Learned estimates of DFT results for real and hypothetical materials

Th2Mg2Se5 in F-43m, Se migration by the vacancy mechanism, path: the easiest / ML-r2SCAN+rVV10 on a learned potential's paths / migration barrier 1.3 eV
La₈Ni₅B₃Au₂C in P4̄m2, Cᵢ migration, path: the easiest / ML-r2SCAN on a learned potential's paths / migration barrier 1.0 eV
CsDyMo2O8 in P2/c, O migration by the vacancy mechanism, charge: -2, path: the easiest / ML-HSE06 on a learned potential's paths / migration barrier 0.7 eV
LuTaO4 in P2/c, Lu migration by the vacancy mechanism, charge: 3, path: the easiest / ML-HSE06 on a learned potential's paths / migration barrier 2.5 eV
RbTiO₁₀N₃ in C2/m, titanium vacancy (V_Ti) diffusion, ion charge: 2, path: the easiest / ML-r2SCAN on a learned potential's paths / migration barrier 1.8 eV
WAg₂CaS₄ in Imm2, sulfur vacancy (V_S) diffusion, path: the easiest / ML-r2SCAN on a learned potential's paths / migration barrier 0.8 eV
AlAg₃ in Pmmn, silver vacancy (V_Ag) diffusion, path: the easiest / ML-r2SCAN on a learned potential's paths / migration barrier 0.5 eV
Mn3Ge4 in Fm-3m, Ge migration by the interstitial mechanism, path: the easiest / ML-r2SCAN on a learned potential's paths / migration barrier 0.4 eV
Sn₂Cu₂In₃BaC₃ in P2/m, Cuᵢ migration, path: the easiest / ML-r2SCAN on a learned potential's paths / migration barrier 0.4 eV
RbMnS₂O₈ in C2/m, oxygen vacancy (V_O) diffusion, ion charge: -2, path: the easiest / ML-HSE06 on a learned potential's paths / migration barrier 0.7 eV
Ca₂SrB₁₂O₂₁ in Pm, oxygen vacancy (V_O) diffusion, ion charge: -2, path: the easiest / ML-HSE06 on a learned potential's paths / migration barrier 0.9 eV
VFeO₄ in P2₁, interstitial vanadium diffusion, ion charge: 3, path: the easiest / ML-r2SCAN on a learned potential's paths / migration barrier 1.4 eV
InBSb2 in P-4m2, B migration by the vacancy mechanism, charge: 3, path: the easiest / ML-HSE06 on a learned potential's paths / migration barrier 2.2 eV
CaMgAu in Pnma, Au migration by the vacancy mechanism, path: the easiest / ML-r2SCAN on a learned potential's paths / migration barrier 1.8 eV
Pt₂Tc in Fd3̄m, platinum vacancy (V_Pt) diffusion, path: the easiest / ML-r2SCAN on a learned potential's paths / migration barrier 1.4 eV
LiSiB in Pnma, silicon vacancy (V_Si) diffusion, ion charge: 3, path: the easiest / ML-r2SCAN on a learned potential's paths / migration barrier 1.2 eV